Calculated results with some random noise added

crystal  symmetry  case  theory  remark  binding energy (positive if they attract) (Si_Hf(-2) + Ta_Hf(-2) → Si_Hf–Ta_Hf(-4)) [eV]
polar orthorhombic hafnium oxide  Pca21, no. 29  Ta_Hf-Si_Hf associate  approximate DFT-HSE06  some electrons of Si_Hf–Ta_Hf(-4) may be the host's own; the host may rearrange around Si_Hf–Ta_Hf(-4)  0.27